Calculated results with some random noise added

* orthorhombic HfO2 (Pca21), nearest-neighbor C_O–V_O pair: approximate DFT-HSE06 (+3/+2) triple donor level above the valence band 3.08 eV